Estimated by a model fitted to DFT

{"compound": "diamond-cubic Ge", "space_group": "Fd-3m", "system": "In on Ge's site next to interstitial Fe", "method": "ML-HSE06", "binding energy (positive if they attract) (In_Ge(-1) + Fe_i(+1) → In_Ge–Fe_i(0)) [eV]": 0.45}
{"compound": "B1 magnesium oxide", "system": "pair made of a N-on-O substitution and C at an interstitial site (N_O–C_i)", "method": "ML-estimated HSE06", "remark": "shallow levels aren't counted", "transition level above valence band (+1/0) [eV]": 3.51}